A fitted model's guesses for possibly hypothetical materials (not calculations):

Ca8Ga (space group I4/mmm)
functional: ML-r2SCAN meta-GGA
mean sound speed: 2.8 km/s

RhPd3Bi8 (space group R-3)
functional: ML-r2SCAN meta-GGA
states at the Fermi level: 0.43 per eV per atom

AlCr2Ga7Ni14Te32 (space group P21)
functional: ML-r2SCAN meta-GGA
permittivity at 633 nm (ε2): 14

CoNi7Ge8 (space group P-1)
functional: ML-r2SCAN meta-GGA
Young's modulus: 188 GPa

SnPd2Se3 (space group P-3m1)
functional: ML-r2SCAN meta-GGA
states at Fermi level: 0.51 per eV per atom

LaCoH6 (space group P21/m)
functional: ML-r2SCAN+U
lead of parallel spins over the best other order: -11 meV per magnetic atom

RhAl2 (space group I4/mcm)
functional: ML-r2SCAN meta-GGA
reflectance (dip in reflectance): 33 %

Tl2At3S6 (space group C2/m)
functional: ML-r2SCAN+rVV10
formation energy with spin-orbit coupling: 0.0 eV/atom

Ca20Y2Te3As4S14 (space group P2)
functional: ML-r2SCAN meta-GGA
mean phonon frequency: 176 cm-1

CuRhSnS4 (space group P42nm)
functional: ML-r2SCAN meta-GGA
cohesive energy with spin-orbit coupling: 3.9 eV/atom

Ca3Se (space group I4/mmm)
functional: ML-r2SCAN meta-GGA
resistivity times mean free path along worst axis: 64 ×10⁻¹⁶ Ω m²

CaPtCo6 (space group P4/mmm)
functional: ML-r2SCAN meta-GGA
lowest plasmon: 12 eV